Properties predicted by machine learning for materials that may not exist.

Task: estimate the ML-r2SCAN+U result for NiScF5 in #15 (remark: without LO-TO splitting).
Answer: highest Γ-point phonon frequency 604 1/cm